Surrogate-model predictions (not calculations).

Calculations on CsNaO3Ti (Cmcm, orthorhombic) with ML-r2SCAN yield a high-frequency dielectric constant of 3.35.
Calculations on HoLiSe2 (I41md, tetragonal) with ML-HSE06 yield a high-frequency dielectric constant of 6.04.
With ML-r2SCAN, we obtain for LaBi2O4Cl (P4/mmm) an electronic part of the relative permittivity at the r²SCAN level of 5.19.
Calculations on La2YGa3O9 (P3c1) with ML-HSE06 yield a high-frequency dielectric constant of 4.16.
Calculations on Ba3HfO5 (P4/ncc) with ML-r2SCAN yield an electronic part of the relative permittivity at the r²SCAN level of 3.72.
Calculations on LiLuOSe (P4/nmm, tetragonal) with ML-HSE06 yield a high-frequency dielectric constant of 5.07.
With ML-HSE06, we obtain for ScZn3AgHg3Te8 (P1) a high-frequency dielectric constant of 8.5.
With ML-HSE06, we obtain for CaF6Te (Fdd2, orthorhombic) a high-frequency dielectric constant of 2.17.
Calculations on As2O11Sb2Sr (P2, monoclinic) with ML-HSE06 yield a high-frequency dielectric constant of 3.20.
Calculations on BrPr (P-1, triclinic) with ML-r2SCAN yield an electronic part of the relative permittivity at the r²SCAN level of 12.1.
Calculations on BHf3N5 (Pbam, orthorhombic) with ML-HSE06 yield a high-frequency dielectric constant of 7.18.
With ML-r2SCAN+U and HSE06, we obtain for Na2CoW2O8 (P-1) a high-frequency dielectric constant of 3.85.
Calculations on CsF6MnRb (F-43m, cubic) with ML-r2SCAN+U and HSE06 yield a high-frequency dielectric constant of 2.15.
With ML-HSE06, on the structure from r2SCAN, we obtain for Ba8O48Ta14TcW (P312, trigonal) a high-frequency dielectric constant of 3.59.
Calculations on BaBeK2S3 (P31m, trigonal) with ML-r2SCAN yield a high-frequency dielectric constant of 3.65.
With ML-HSE06, we obtain for monocalcium silicate (CaSiO3) (Pm-3m, cubic) a high-frequency dielectric constant of 3.43.
With ML-HSE06, we obtain for O6Si2Sn (Pa-3, cubic) a high-frequency dielectric constant of 2.66.
Calculations on AgCaO7P2 (C2, monoclinic) with ML-HSE06 yield a high-frequency dielectric constant of 3.47.
Calculations on Ba3Nb5O14P (Pc, monoclinic) with ML-HSE06, on the structure from r2SCANh yield an ε∞ (HSE06) of 5.20.
Calculations on SrMo(PO4)2 (C2/m) with ML-HSE06 yield a high-frequency dielectric constant of 3.14.
Calculations on Al14Mg3O24 (P-3m1, trigonal) with ML-HSE06 yield a high-frequency dielectric constant of 2.86.
With ML-r2SCAN, we obtain for As4Ba3In2 (C2/c, monoclinic) an electronic part of the relative permittivity at the r²SCAN level of 9.4.
Calculations on Ti4SiGe7O24 (P21/c) with ML-r2SCAN yield a high-frequency dielectric constant of 4.87.
Calculations on BaHf6O13 (Cm, monoclinic) with ML-r2SCANh yield a high-frequency dielectric constant of 4.04.
With ML-HSE06, we obtain for palladium(II) sulfite (PdSO3) (C2/m, monoclinic) a high-frequency dielectric constant of 3.90.
With ML-HSE06, we obtain for Ba3Gd2MoO9 (P-1, triclinic) a high-frequency dielectric constant of 4.30.
Calculations on Be3Li4S5 (C2/c, monoclinic) with ML-r2SCAN yield a high-frequency dielectric constant of 4.22.
With ML-r2SCAN, we obtain for Nb2O7Sn (Pbam, orthorhombic) an electronic part of the relative permittivity at the r²SCAN level of 4.94.
Calculations on B12HfO36PbScY9 (P3, trigonal) with ML-r2SCAN yield an electronic part of the relative permittivity at the r²SCAN level of 3.55.
With ML-HSE06, we obtain for CuO4TiZn (Imma, orthorhombic) a high-frequency dielectric constant of 4.72.
Calculations on Bi2Na2O12Ti3Zr (P4, tetragonal) with ML-HSE06 yield a high-frequency dielectric constant of 4.71.
With ML-HSE06, we obtain for RaGe7P12 (R-3) a high-frequency dielectric constant of 10.6.